ML-r2SCAN gives Dy2MnIr3 (P63/mmc) a bare intraband plasma frequency ħω_p of 2.94 eV. ML-r2SCAN gives TiPd2Pb (P4/mmm) a bare intraband plasma frequency ħω_p of 4.20 eV. ML-r2SCAN gives Ni2LaC2 (No. 139) a bare intraband plasma frequency ħω_p of 4.58 eV. ML-r2SCAN gives ZrCoP (I4/mmm) a bare intraband plasma frequency ħω_p of 2.74 eV. ML-r2SCAN predicts that Si7Al3 (No. 2) has a bare intraband plasma frequency ħω_p of 3.08 eV. ML-r2SCAN predicts that ZnRuNiTi (No. 47) has a bare intraband plasma frequency ħω_p of 2.99 eV. ML-r2SCAN predicts that Sr4P5RhAu3 (No. 44) has a bare intraband plasma frequency ħω_p of 2.61 eV. ML-r2SCAN gives Sn3BiSr4O12 (No. 229) a bare intraband plasma frequency ħω_p of 1.86 eV.